Estimates, from a fitted model

For each compound: ML-estimated bandgap [eV]; ML-estimated highest optical phonon frequency [cm-1]; ML-estimated average atomic volume [Å^3]
SiZn0.92Cu2Hg0.08S4, 2.76 528 18.3
K2SrGeSe4, 2.75 285 29
Rb2CdGeS4, 3.19 407 28
Cs2SrV4Se12, 0.89 352 29
Cs2PdBr4 (space group P4/mmm), 1.93 238 42
Ba5Cd3Ge3Sb4Se20, 1.79 281 29
NaIn2Cu3O6 (space group C2/c), 1.99 667 12.1
Ca2.4Sr0.6Be6Ga5O16F (space group P63/m), 5.39 1027 10.8
NaHoTiO4, 3.98 783 12.5
GaMnO3, 1.83 709 10.3
AuSe0.75S0.25, 0.80 308 22
Sn0.95Hf0.05O2, 3.99 790 11.9
Ir0.15Ge0.85O2, 2.95 930 10.7
Ba6Mn5O15, 1.84 663 14.0
Sr0.25Mg0.75GeO3, 5.29 886 11.5
Cu2ZnSnS1.62Se2.38, 1.19 322 22